Rough figures, taken from calculations and perturbed at random

SiC (space group F-43m), Na migration by the interstitial mechanism, 3C, charge +1 by approximate DFT-r2SCAN => E_mig for 3D diffusion 1.76 eV
GaP (space group F-43m), Sn migration by the interstitial mechanism, zinc-blende, charge +2 by approximate DFT-r2SCAN => E_mig for 3D diffusion 1.4 eV
bixbyite indium(III) oxide (space group Ia-3), Sb diffusing interstitially, charge state +5 by approximate DFT-r2SCAN (remark: In r2SCAN a form with the displaced host atom further from the guest, or the host further rearranged, lies up to 1.4 eV below the lowest compact form) => E_mig for 3D diffusion 1.89 eV
rutile tin dioxide (space group P42/mnm), Ru diffusing interstitially, charge state +3, unpaired electrons: 1 by approximate DFT-r2SCAN (remark: r2SCAN's barrier changed by -0.32 eV from the smaller supercell to the larger, so it may not be converged in the cell's size; If the spin changes on the way, to 3 unpaired electrons, the barrier in r2SCAN could be as low as 1.95 eV; If the spin changes on the way, to 3 unpaired electrons, the barrier in HSE06 could be as low as 2.03 eV) => E_mig along [1 -1 0] 2.43 eV